Properties predicted by machine learning for possibly hypothetical materials

compound	functional	remark	result
a-La2O3/GaSb	ML-r2SCAN with hybrid band edges	a learned potential made the glass; this method failed a lab check	electron injection barrier 2.26 eV
VFeSb(110) (F-43m)/Gd3BiO3(100) (C2/m)	ML-r2SCAN+rVV10	this method failed a lab check	ideal work of separation (W_sep) 1.77 J/m2